Learned estimates of DFT results (not calculations)

La<sub>2</sub>FeCo<sub>2</sub>Te<sub>4</sub>Mo [Cmm2, No. 35] / ML-r2SCAN / mean linear thermal expansion at 300 K: 13.2 ppm/K
Cd5Ga6O14 [Cmc21], Ga vacancy / ML-r2SCAN with HSE06 band edges (remark: further charges may be stable) / transition level above valence band (0/-1): 1.67 eV